# Estimates from a network trained on simulations (not calculations)

P6/mmm HfB2(0001) on R-3 CaMgC2O6(21-34)
functional: ML-r²SCAN+rVV10 with HSE06 band edges
remark: this method failed a lab check
Schottky barrier Φn: 2.0 eV